P63/mmc MoSe2(0001) on P63/mmc Sc2O2S(0001) by ML-r2SCAN+rVV10 (remark: this method failed a lab check) → W_sep 0.37 J/m^2
F-43m ZnS(100) on P-3m1 CaMg2As2(0001) by ML-r2SCAN+rVV10 (remark: this method failed a lab check) → W_sep 1.08 J/m^2
NbAs(001)/BaGeF6(11-20) stack by ML-r2SCAN+rVV10 (remark: this method failed a lab check) → W_sep 1.25 J/m^2
CuCrO2(1-102)/bcc W(110) stack, lattice match 4 by ML-r2SCAN+rVV10 (remark: this method failed a lab check) → W_sep 2.55 J/m^2
TiS2(0001)/CaCO3(10-14) stack, lattice match 3 by ML-r2SCAN+rVV10 (remark: this method failed a lab check) → W_sep 0.28 J/m^2
InSe(0001) [P-6m2]/Ca2Ta2O7(100) stack by ML-r2SCAN+rVV10 (remark: this method failed a lab check) → W_sep 0.27 J/m^2
Mg2NF(001)/BAs(111)A stack, lattice match 2 by ML-r2SCAN+rVV10 (remark: this method failed a lab check) → W_sep 1.82 J/m^2
P42/mnm GeO2(110) on R-3m Al4C3(0001) by ML-r2SCAN+rVV10 (remark: this method failed a lab check) → W_sep 0.88 J/m^2
Cu(100)/Si3Ge(110) [diamond structure (100)] stack by ML-r2SCAN+rVV10 (remark: this method failed a lab check) → W_sep 2.69 J/m^2
C2/m In2Si2O7(110) on Fddd TiSi2(001) by ML-r2SCAN+rVV10 (remark: this method failed a lab check) → W_sep 2.03 J/m^2
Pmmn Cu3Ge(100) on P42/mnm CrO2(101) by ML-r2SCAN+rVV10 (remark: this method failed a lab check) → W_sep 1.83 J/m^2
Ta3N5(001)/MgAl2O4(111) stack, lattice match 3 by ML-r2SCAN+rVV10 (remark: this method failed a lab check) → W_sep 3.26 J/m^2
Pa-3 PdSb2(100) on P-4m2 AlInAs2(001) [zincblende (100)] by ML-r2SCAN+rVV10 (remark: this method failed a lab check) → W_sep 0.81 J/m^2
Ti5Si3(10-10)/InSb(110) stack by ML-r2SCAN+rVV10 (remark: this method failed a lab check) → W_sep 2.28 J/m^2
Fm-3m BaO(100) on P-3m1 La2O2Se(0001) by ML-r2SCAN+rVV10 (remark: this method failed a lab check) → W_sep 0.75 J/m^2
Pd(111)/bcc W(110) stack by ML-r2SCAN+rVV10 (remark: this method failed a lab check) → W_sep 5.28 J/m^2